Estimates, from a fitted model

For each compound: ML-estimated Debye temperature θ_D [kelvin]; ML-estimated enthalpy of formation [eV per atom]; ML-estimated bulk modulus K [GPa]; ML-estimated total thermal conductivity [W m⁻¹ K⁻¹]
CeAuSn2 200 -0.68 78 14.5
Cs7Cd12Sb12 150 -0.37 23.3 0.84
TaSnPt 240 -0.42 166 8.8
Ti3Ge0.64Co0.36 390 -0.42 128 4.70
Si3MoPd2 440 -0.50 186 18.1
VI 170 -0.56 28.1 3.18
Cs3CuP3C3S4 160 -0.39 14.7 1.01
ZrAlSi2 550 -0.57 120 34.2
Cr2.15Si2Ge0.15Pd4.85 280 -0.47 166 8.8
SmCo2As2 320 -0.78 95 13.2
LaBiRuO (P4/nmm) 230 -1.71 94 4.19
LuW6Sn5 310 0.00 162 10.0
Nb0.94W0.06 270 -0.02 180 39.2
Sn(WO4)2 310 -2.11 71 4.47
Zr0.99P0.01Te 310 -1.03 96 4.33
BaGe2La9 160 -0.40 32.3 3.76
Mo5Sn0.61P2.39 390 -0.41 231 9.2
Cu3Sn2S6 270 -0.45 64 1.68
LaOs4Ge12 340 -0.25 145 4.10
GdMgSb 250 -0.83 53 2.61
Zr3Co7 360 -0.34 167 13.5
DyRh2P2 350 -1.15 165 19.9
RhLiP4 500 -0.60 101 8.2
RbSiPd 170 -0.35 24.7 13.1